About these data: all values are estimated by a machine-learned model of the named method and are neither calculated nor measured. Some random noise has been added.

Using estimated HSE06, we find that the neutral-pair binding energy for a defect pair in wurtzite GaN with S at a site normally held by N next to P at a site normally held by N is 0.7 eV.
The predicted binding energy (energy released when two neutral defects form a neutral pair) for a pair of adjacent defects in ZnO comprising C occupying one Zn site and the B interstitial, using estimated HSE06, is about 2.5 eV.
At the estimated HSE06 level, the pair stabilization energy (energy saved by combining two neutral defects into a neutral complex) for C on the O sublattice and an extra S atom between lattice sites in adjacent positions in the polar orthorhombic HfO2 lattice is 2.6 eV.
What does estimated HSE06 give for the pair binding energy of bixbyite Sc2O3 with P on the O sublattice sitting right next to F on the O sublattice (remark: all defects neutral)? 2.69 eV.
The entry for Sb on the O sublattice and the Cu-on-Sn substitution side by side in SnO2 (P42/mnm) records the estimated HSE06 neutral-pair binding energy as about 4.6 eV.
With exchange and correlation described by estimated HSE06, the pair binding energy (neutral charge states, negative if unbound) for Hf at an interstitial site taken up by an empty N lattice site in orthorhombic Si2N2O is 3.64 eV.
When GaN (P63mc) containing the S-on-N substitution and the Al-on-Ga substitution as nearest neighbours is treated with estimated HSE06, the binding energy (energy released when two neutral defects form a neutral pair) is about 1.26 eV.
Density functional theory with estimated HSE06 puts the neutral binding energy (referenced to the two isolated neutral defects, positive if pairing is favoured) for Hf0.5Zr0.5O2 in hafnia's polar orthorhombic form, with Hf and Zr in alternate (001) planes containing one Br atom in place of a host O atom and one Li atom in place of a host Zr atom as nearest neighbours at 6.5 eV.
For a complex of one Mg atom in place of a host W atom and the In-on-W substitution at nearest-neighbour separation in monolayer WS2 (remark: all defects neutral), the pair binding energy at the estimated HSE06 level of theory is 1.3 eV.
For the neutral-pair binding energy (positive when the pair is more stable than its separate neutral parts) for a single O vacancy directly beside Pt occupying one Mg site in rock-salt MgO, the estimated HSE06 value is 3.81 eV.
